Approximate values from a learned model for materials that may not exist (not calculations):

When amorphous As19Sb46Se35 is calculated with ML-r2SCAN+rVV10 (remark: a learned potential made the glass), the Young's modulus of elasticity is 25 GPa.
When Y2O3-TeO2-Al2O3 glass (34.7 mol% TeO2 and 15.7 mol% Al2O3, balance Y2O3) is calculated with ML-r2SCAN+rVV10 (remark: a learned potential made the glass), the Young's modulus of elasticity is 96 GPa.
When amorphous La61As27Zn12 oxide is calculated with ML-r2SCAN+rVV10 (remark: a learned potential made the glass), the Young's modulus of elasticity is 73 GPa.
When Ge0.51Si0.24Hf0.19Zr0.06OxNy glass (N/(N+O) = 0.5) is calculated with ML-r2SCAN+rVV10 (remark: a learned potential made the glass), the Young's modulus of elasticity is 124 GPa.
We ran ML-r2SCAN+rVV10 on Al2O3-MgO-SnO2 glass (35.4 mol% SnO2 and 26.6 mol% Al2O3, balance MgO) (remark: a learned potential made the glass) and found that its Young's modulus of elasticity is 138 GPa.
When Se39Sn34Te27 glass is calculated with ML-r2SCAN+rVV10 (remark: a learned potential made the glass), the Young's modulus of elasticity is 23 GPa.
We ran ML-r2SCAN meta-GGA on non-crystalline B15Fe81Si4 (remark: a learned potential made the glass; the modulus is about 15% above a fully relaxed glass's) and found that its Young's modulus of elasticity is 165 GPa.
When amorphous Nb61Cu22Ta17 oxide is calculated with ML-r2SCAN+rVV10 (remark: a learned potential made the glass), the Young's modulus of elasticity is 73 GPa.
We ran ML-r2SCAN+rVV10 on Sr0.79Si0.21O1.21 glass (remark: a learned potential made the glass) and found that its Young's modulus of elasticity is 58 GPa.
We ran ML-r2SCAN+rVV10 on amorphous Hf44P32Al24 oxynitride with 28% N (remark: a learned potential made the glass) and found that its Young's modulus of elasticity is 134 GPa.
We ran ML-r2SCAN+rVV10 on Sn0.46Ga0.31In0.23O1.73 glass (remark: a learned potential made the glass) and found that its Young's modulus of elasticity is 124 GPa.
When amorphous Al92Zr8 oxynitride with 41% N is calculated with ML-r2SCAN+rVV10 (remark: a learned potential made the glass), the Young's modulus of elasticity is 187 GPa.
We ran ML-r2SCAN+rVV10 on H9N17Y74 glass (mass density 2.479 g cm⁻³) (remark: a learned potential made the glass) and found that its Young's modulus of elasticity is 67 GPa.
We ran ML-r2SCAN meta-GGA on amorphous Co87B9Nb4 (remark: a learned potential made the glass; the modulus is about 15% above a fully relaxed glass's) and found that its Young's modulus of elasticity is 162 GPa.
When amorphous In42Hf27Zn24Sn7 oxide is calculated with ML-r2SCAN+rVV10 (remark: a learned potential made the glass), the Young's modulus of elasticity is 115 GPa.
We ran ML-r2SCAN+rVV10 on C11N5Si65Zr19 glass (mass density 2.295 g cm⁻³) (remark: a learned potential made the glass) and found that its Young's modulus of elasticity is 127 GPa.
When Ge31In8S34Te27 glass is calculated with ML-r2SCAN+rVV10 (remark: a learned potential made the glass), the Young's modulus of elasticity is 26 GPa.
When B43Co25P32 glass is calculated with ML-r2SCAN meta-GGA (remark: a learned potential made the glass; the modulus is about 15% above a fully relaxed glass's), the Young's modulus of elasticity is 157 GPa.
When Ta2O5-MgO-SrO glass (38.2 mol% MgO and 14.7 mol% SrO, balance Ta2O5) is calculated with ML-r2SCAN+rVV10 (remark: a learned potential made the glass), the Young's modulus of elasticity is 95 GPa.
When Nb2O5-Na2O-SiO2 glass (27.6 mol% SiO2 and 14.7 mol% Na2O, balance Nb2O5) is calculated with ML-r2SCAN+rVV10 (remark: a learned potential made the glass), the Young's modulus of elasticity is 59 GPa.
We ran ML-r2SCAN+rVV10 on Sc2O3-Nb2O5-SiO2 glass (28.6 mol% Nb2O5 and 21.4 mol% SiO2, balance Sc2O3) (remark: a learned potential made the glass) and found that its Young's modulus of elasticity is 108 GPa.
We ran ML-r2SCAN+rVV10 on amorphous Mo76Si24 oxide (remark: a learned potential made the glass) and found that its Young's modulus of elasticity is 42 GPa.
When Nb2O5-TiO2-Ta2O5 glass (43.8 mol% TiO2 and 8.6 mol% Ta2O5, balance Nb2O5) is calculated with ML-r2SCAN+rVV10 (remark: a learned potential made the glass), the Young's modulus of elasticity is 82 GPa.
When Sc2O3-TeO2 glass (49.6 mol% TeO2, balance Sc2O3) is calculated with ML-r2SCAN+rVV10 (remark: a learned potential made the glass), the Young's modulus of elasticity is 88 GPa.
We ran ML-r2SCAN+rVV10 on Bi75H19N6 glass (mass density 2.219 g cm⁻³) (remark: a learned potential made the glass) and found that its Young's modulus of elasticity is 39 GPa.
We ran ML-r2SCAN+rVV10 on Ga2O3-MgO-In2O3-TiO2 glass (27.2 mol% Ga2O3, 15 mol% TiO2 and 8.8 mol% In2O3, balance MgO) (remark: a learned potential made the glass) and found that its Young's modulus of elasticity is 116 GPa.
We ran ML-r2SCAN+rVV10 on S16Si46Te38 glass (remark: a learned potential made the glass) and found that its Young's modulus of elasticity is 26 GPa.
When amorphous B34N34H23Si9 at 2.801 g/cm³ is calculated with ML-r2SCAN+rVV10 (remark: a learned potential made the glass), the Young's modulus of elasticity is 346 GPa.
We ran ML-r2SCAN+rVV10 on Ta2O5-HfO2-Y2O3 glass (33.3 mol% HfO2 and 12.5 mol% Y2O3, balance Ta2O5) (remark: a learned potential made the glass) and found that its Young's modulus of elasticity is 104 GPa.
We ran ML-r2SCAN+rVV10 on amorphous La54Ta28Ti18 oxide (remark: a learned potential made the glass) and found that its Young's modulus of elasticity is 88 GPa.
We ran ML-r2SCAN+rVV10 on Na0.9Zn0.1OxNy glass (N/(N+O) = 0.5) (remark: a learned potential made the glass) and found that its Young's modulus of elasticity is 30 GPa.
When amorphous B70Ta22Al8 oxide is calculated with ML-r2SCAN+rVV10 (remark: a learned potential made the glass), the Young's modulus of elasticity is 49 GPa.